Properties predicted by machine learning (not calculations):

| compound | symmetry | case | functional | remark | result |
|---|---|---|---|---|---|
| Mg2HfSn3I14 | P1 | - | ML-hybrid DFT (HSE06) | - | estimated band gap 2.55 eV |
| rhombohedral boron subarsenide (10-11) grown on hexagonal molybdenum ditelluride (0001) | - | - | ML-r²SCAN+rVV10 with HSE06 band edges | - | valence offset (film less substrate) -1.63 eV |
| CaLaRh4 | F-43m | (100) surface | ML-DFT (r2SCAN) | - | work function 3.37 eV |
| PbSb2O6 (lead metaantimonate) | P-31m, no. 162 | antimony vacancy (VSb), in the growth that favours it most | ML-r²SCAN with HSE06 band edges | further charges may be stable | formation energy with Fermi level in mid gap 6.38 eV |